Neural-network predictions (not calculations).

According to ML-r²SCAN+U shifted to the HSE06 gap, MnP3O9 (manganese tris(metaphosphate)) (Pccn) has a n(589 nm) of 1.7.

At the ML-r²SCAN shifted to the HSE06 gap level, ThSi2N4 (Pnma) shows a n(589 nm) of 2.4.

At the ML-r²SCAN+rVV10 shifted to the HSE06 gap level, C12H22P4O2 (Fdd2) shows a n(589 nm) of 1.8.

According to ML-r²SCAN shifted to the HSE06 gap, ScAuSnS3 (Cmcm) has a n(589 nm) of 4.0.

At the ML-r²SCAN+rVV10 shifted to the HSE06 gap level, ThPoO (P4/nmm) shows a n(589 nm) of 3.5.

At the ML-r²SCAN+U shifted to the HSE06 gap level, PaTiMoF10 (P21/c) shows a n(589 nm) of 1.6.

According to ML-r²SCAN+rVV10 shifted to the HSE06 gap, C10H9ITi2O4 (P21) has a n(589 nm) of 2.0.

At the ML-r²SCAN shifted to the HSE06 gap with spin–orbit coupling level, Sr3Al2Bi4 (C2/c) shows a n(589 nm) of 4.1.

At the ML model of an independent-particle absorption spectrum (r²SCAN, shifted to HSE06's gap) level, VZr4O9 (P1) shows a n(589 nm) of 2.3.

At the ML-r²SCAN+rVV10 shifted to the HSE06 gap level, CsK3Si12As12 (P-1) shows a n(589 nm) of 3.3.

According to ML-r²SCAN shifted to the HSE06 gap, BaSr2Ge2O7 (Cmcm) has a n(589 nm) of 1.9.

At the ML-r²SCAN+rVV10 shifted to the HSE06 gap level, Cs14Ca2Se8S (Pnma) shows a n(589 nm) of 2.0.